Estimated by a model fitted to DFT

Formula	Space group	System	Functional	Remark	Result
corundum (Al₂O₃)	-	Li(Al)–Li(Al)	estimated DFT-HSE06	shallow levels aren't counted	trap level Et − Ev (0/-) 1.51 eV
2H-AlN	-	Hf(Al)–Sn(Al)	surrogate DFT-HSE06	-	complex binding energy (isolated defects minus complex) for p-type limit, EF = Ev -0.56 eV
wurtzite GaN	-	F(N)–Zr(Ga)	estimated DFT-HSE06	-	complex binding energy (isolated defects minus complex) for neutral pair from neutral constituents 0.56 eV
hcp Co	P6₃/mmc, hexagonal	vacancy-assisted diffusion of substitutional O on Co sites	ML-estimated DFT-r2SCAN	-	migration barrier 0.77 eV
wurtzite ZnO	P63mc	Cu on Zn's site next to interstitial vanadium (V, which isn't a vacancy)	ML-predicted DFT-HSE06	-	complex binding energy (isolated defects minus complex) for p-type limit, EF = Ev 0.26 eV
diamond-cubic Ge	Fd-3m	interstitial Fe next to interstitial Ni	ML-DFT-HSE06	shallow levels aren't counted	trap level Et − Ev (+/0) 0.46 eV
hexagonal GeO₂	-	Li(Ge)–S(O)	surrogate DFT-HSE06	-	complex binding energy (isolated defects minus complex) for neutral pair from neutral constituents 4.14 eV
4H-SiC	P63mc	P on C's site next to a vacancy of C	surrogate DFT-HSE06	shallow levels aren't counted	trap level Et − Ev (0/-) 2.23 eV
zinc-blende AlAs	F-43m, cubic	interstitial Si (Siᵢ) diffusion, q = +2	surrogate DFT-HSE06	-	migration barrier 1.13 eV
zinc-blende GaAs	-	N(As)–Sr(Ga)	surrogate DFT-HSE06	shallow levels aren't counted	trap level Et − Ev (0/-) 0.11 eV
diamond cubic Si	Fd-3m	interstitial C next to interstitial Cl	ML-estimated DFT-HSE06	-	complex binding energy (isolated defects minus complex) for Cᵢ⁻ + Clᵢ⁺ → (Cᵢ-Clᵢ)⁰ 2.15 eV
C	Fd-3m, cubic	Sn(C)–Mnᵢ	ML-DFT-HSE06	shallow levels aren't counted	trap level Et − Ev (+/0) 3.89 eV
m-HfO₂	-	Crᵢ–Oᵢ	ML-estimated DFT-HSE06	-	complex binding energy (isolated defects minus complex) for Crᵢ⁴⁺ + Oᵢ⁰ → (Crᵢ-Oᵢ)⁴⁺ 0.42 eV
β-Si3N4	P63/m	Sn on Si's site next to Y on Si's site	ML-DFT-HSE06	shallow levels aren't counted	trap level Et − Ev (-/2-) 5.41 eV
zinc-blende CdTe	F-43m, cubic	interstitial Cr (Crᵢ) diffusion, q = +1	surrogate DFT-r2SCAN	-	migration barrier 0.45 eV
zinc-blende ZnSe	F-43m, cubic	vacancy-assisted diffusion of substitutional Te on Se sites, q = +1	ML-estimated DFT-r2SCAN	-	migration barrier 2.07 eV
beta-Ga₂O₃	C2/m, monoclinic	Be(Ga)–Sr(Ga)	estimated DFT-HSE06	-	complex binding energy (isolated defects minus complex) for Be(Ga)⁻ + Sr(Ga)⁻ → (Be(Ga)-Sr(Ga))²⁻ -0.03 eV
hexagonal La₂O₃	P-3m1, trigonal	interstitial Ta (Taᵢ) diffusion, q = 0	ML-predicted DFT-r2SCAN	-	migration barrier 1.36 eV
2H-WSe₂	P6₃/mmc, hexagonal	V(W)–Kᵢ	ML-estimated DFT-HSE06	-	complex binding energy (isolated defects minus complex) for V(W)²⁻ + Kᵢ⁺ → (V(W)-Kᵢ)⁻ 1.29 eV
Y3Al5O12	Ia-3d	Zr migration by the interstitial mechanism, garnet, charge +4	ML-predicted DFT-HSE06	-	migration barrier 1.69 eV
zinc blende BN	-	defect pair of a substitutional Zn impurity at the B site and a substitutional S impurity at the N site	estimated DFT-HSE06	-	complex binding energy (isolated defects minus complex) for EF = Ev + Eg/2 0.71 eV
fluorite-type CoSi₂	Fm-3m, cubic	vacancy-assisted diffusion of substitutional Ga on Si sites	ML-DFT-r2SCAN	-	migration barrier 1.95 eV
CaF2	Fm-3m	Sb migration by the interstitial mechanism, fluorite-type, charge +5	surrogate DFT-HSE06	-	migration barrier 2.92 eV
2H-MoS₂	P6₃/mmc, hexagonal	P(S)–Fᵢ	estimated DFT-HSE06	-	complex binding energy (isolated defects minus complex) for EF = Ev + Eg/2 -0.27 eV